{"formula": "amorphous Si63Ti37 oxynitride with 12% N", "xc": "an ML model of a learned potential", "density [g/cm³]": 2.83}
{"formula": "Hf(10-10)/1L PtS2 contact", "xc": "ML-r²SCAN+rVV10 with HSE06 band edges", "remark": "this method failed a lab check", "electron barrier [eV]": 2.04}
{"formula": "rhombohedral Sn6Ag2Ga4Sr3", "sg": "R-3m", "case": "neutral Sr monovacancy, Sr-rich", "xc": "ML-r2SCAN meta-GGA", "defect formation energy [eV]": 2.85}
{"formula": "amorphous Si92Mo8 oxynitride with 76% N", "xc": "ML-r2SCAN meta-GGA", "remark": "a learned potential made the glass", "static dielectric constant": 8.6}